These calculated values have been blurred a little, so none is exact

hafnon (HfSiO4), Ti_Hf-V_O complex | approximate HSE06 | -1/-2 thermodynamic level below the CBM: 1.51 eV
wurtzite GaN in P63mc, complex of substitutional manganese on the gallium sublattice and scandium on the gallium site | approximate HSE06 | +2/+1 transition level relative to the CBM (downward): 3.07 eV
monoclinic ZrO2, Ca replacing a Zr atom next to an O vacancy | approximate HSE06 | charge transition level (0/-1) below the conduction band minimum: 0.83 eV
β-Ga2O3, first-neighbour pair formed by a single Li atom replacing Ga and Li substituting for Ga | approximate HSE06 | distance of the 0/-1 level below the conduction band: 1.59 eV
2H-AlN, S on N's site next to Zr on Al's site | approximate HSE06 | transition level below conduction band (+2/+1): 1.93 eV
alpha-quartz SiO2 in P3221, O interstitial directly beside the O_i defect | approximate HSE06 (remark: O_i–O_i(-3) is lower with its parts further apart; O_i–O_i(-3) may not be converged) | distance of the -2/-3 level below the conduction band: 0.14 eV
sinoite (Si2N2O), nearest-neighbour pair of one F atom in place of a host O atom and an empty N lattice site | approximate HSE06 (remark: F_O–v_N(+4) may not be converged; F_O–v_N can rearrange into a lower defect; at or just beyond a band edge in HSE06) | transition level below conduction band (+4/+2): 6.92 eV
InGaZnO4 in P2/m, nearest-neighbour configuration of a vacant Zn site and one Ga atom in place of a host Zn atom, an ordered alloy | approximate HSE06 (remark: the host may rearrange around Ga_Zn–v_Zn(+2); a lower state of Ga_Zn–v_Zn(+2) may be missing) | transition level below conduction band (+2/-1): 2.01 eV